Surrogate-model predictions

Compound  Theory  Remark  W_sep [J m-2]
R-3m Bi4Se3(0001) on Pca21 ZrO2(100)  surrogate r²SCAN+rVV10  this method failed a lab check: work of separation  0.37
HfIr3(100) (Pm-3m)/GaAs(100) (F-43m) junction  surrogate r²SCAN+rVV10  this method failed a lab check: work of separation  4.08
CoAl(110) deposited on Al-ended γ-LiAlO2-structured LiAlO2(101)  surrogate r²SCAN+rVV10  this method failed a lab check: a work of adhesion's change between two substrates  1.59
PdAs2(111) (Pa-3)/Mg4Nb2O9(0001) (P-3c1) junction  surrogate r²SCAN+rVV10  this method failed a lab check: work of separation  0.91
CuSe2(101) (Pnnm)/V8N(100) (P4_2/mnm) junction  surrogate r²SCAN+rVV10  -  4.67
TaMoN(001) (P4/nmm)/TiAl3(001) (I4/mmm) junction  surrogate r²SCAN+rVV10  -  2.21
MgAl2C2(0001) (P-3m1)/Ag2SO4(001) (Fddd) junction  surrogate r²SCAN+rVV10  -  1.74
YNi2(100) (Fd-3m)/AcH2(111) (Fm-3m) junction  surrogate r²SCAN+rVV10  -  1.98
AgGaSe2(103) (I-42d)/LiNbO2(0001) (P6_3/mmc) junction  surrogate r²SCAN+rVV10  -  0.76
P4/nmm ZrS(001) on P21/m HfSe3(101)  surrogate r²SCAN+rVV10  this method failed a lab check: work of separation  0.47
Pm-3m YAg(100) on P4/mmm CuAu(110)  surrogate r²SCAN+rVV10  -  3.24
C2/m CoGe(110) on Fm-3m Pd(110)  surrogate r²SCAN+rVV10  -  3.89
Ba2HfS4(110) (I4/mmm)/CuScS2(11-20) (P3m1) junction  surrogate r²SCAN+rVV10  -  0.83
PdSb2(110) (Pa-3)/Pd2B(010) (Pnnm) junction  surrogate r²SCAN+rVV10  -  2.27
Ta(110) on Al-ended AlB2(0001) (aluminium diboride structure)  surrogate r²SCAN+rVV10  this method has passed no lab check, and failed one on pairs that react  4.55
Ag3Sn(001) (Pmmn)/TiRu(100) (Pm-3m) junction  surrogate r²SCAN+rVV10  -  3.22
P-3m1 Ag2F(01-11) on Fm-3m Ar(111)  surrogate r²SCAN+rVV10  this method failed a lab check: work of separation  0.18
P41212 SiO2(001) on F-43m BeS(100)  surrogate r²SCAN+rVV10  -  2.95
ScB12(100) (Fm-3m)/Zn3Mo2O9(001) (P2_1/m) junction  surrogate r²SCAN+rVV10  this method failed a lab check: work of separation  1.84
V2AlC(0001) (P6_3/mmc)/Y4C5(010) (Pbam) junction  surrogate r²SCAN+rVV10  -  4.64
NaHF2(01-12) (R-3m)/In4Se3(010) (Pnnm) junction  surrogate r²SCAN+rVV10  -  0.18
Co2FeSi(110) (Fm-3m)/Cu3NbS4(110) (P-43m) junction  surrogate r²SCAN+rVV10  this method failed a lab check: work of separation  1.45
CdZnTe2(112) (P-4m2) [zincblende (110)]/AgAlTe2(110) (I-42d) junction  surrogate r²SCAN+rVV10  -  0.83
Fm-3m Al(110) on Cmcm V2B3(111)  surrogate r²SCAN+rVV10  -  2.62
Fm-3m Cu(100) on P-3m1 BaMg2As2(0001)  surrogate r²SCAN+rVV10  this method failed a lab check: work of separation  1.46
Ag(001) on Mo-ended SrMoO3(001) (cubic perovskite structure)  surrogate r²SCAN+rVV10  this method has passed no lab check, and failed one on pairs that react  1.27
Ta2AlC(0001) (P6_3/mmc)/YH2(111) (Fm-3m) junction  surrogate r²SCAN+rVV10  -  2.63
Ni3P(101) (I-4)/TaGe2(10-10) (P6_222) junction  surrogate r²SCAN+rVV10  -  3.26
TiSi2(021) (Cmcm)/ThO2(111) (Fm-3m) junction  surrogate r²SCAN+rVV10  this method failed a lab check: work of separation  0.91
Al(111) deposited on C49-structured ZrSi2(001)  surrogate r²SCAN+rVV10  this method has passed no lab check, and failed one on pairs that react  2.15
SrAg5(10-10) (P6/mmm)/BaHI(001) (P4/nmm) junction  surrogate r²SCAN+rVV10  this method failed a lab check: work of separation  0.37
Ni(111) (Fm-3m)/TiRe(111) (Pm-3m) junction  surrogate r²SCAN+rVV10  -  4.75